ML estimates

ML-r²SCAN run on RaNb2O6 in Pbam, no. 55 finished: predicted electronic band gap = 3.05 eV
ML-r²SCAN run on ordered Ba0.5Sr0.5Al4O7 in Pm, no. 6 finished: predicted electronic band gap = 5.00 eV
ML-r²SCAN run on Y2InN in P63/mmc, no. 194 finished: predicted electronic band gap = 0.00 eV
ML-r2SCAN+U run on Cd3FeCr8O16 in Cm finished: predicted electronic band gap = 1.63 eV